F6 Hg1 Sn1 (R3̄, rhombohedral) | ML-HSE06 | electronic contribution to the dielectric constant 2.3